Compound, Space group, Method, Remark, Predicted band gap [eV]
SmGa₃B₄O₁₂, R32, ML-HSE06, 4f levels left out, 6.7